{"compound": "GeS (001)/Mo₂C (010)", "method": "ML-r2SCAN+rVV10", "remark": "this method failed a lab check", "work of separation [J/m^2]": 2.51}
{"compound": "cubic NiO", "system": "(100) surface plane", "method": "ML-r2SCAN+U+rVV10", "E_vac − E_VBM [eV]": 5.25}
{"compound": "interface between Re (0001) and Ti₂N (111)", "method": "ML-r2SCAN+rVV10", "remark": "this method failed a lab check", "work of separation [J/m^2]": 3.87}
{"compound": "SrCdGa₂Ge₂B₂O₁₂", "space_group": "P1̄", "system": "(112̄) surface plane", "method": "an ML model of the study of adsorption in HSE06 (starting from r2SCAN's structures)", "O adsorption energy (HSE06) [eV]": 2.98}